Output of a DFT surrogate.

According to an ML model of the study of adsorption in HSE06+D4 (starting from r2SCAN's structures), the AlB2-type CaB2(0001) surface has a HSE06+D4 adsorption energy of hydrogen of -1.2 eV.
According to ML-HSE06, Ce substituting for Sc in ScNbO4 (P2/c, #13) (remark: further charges may be stable) has a (+/0) level relative to the valence band maximum of 3.3 eV.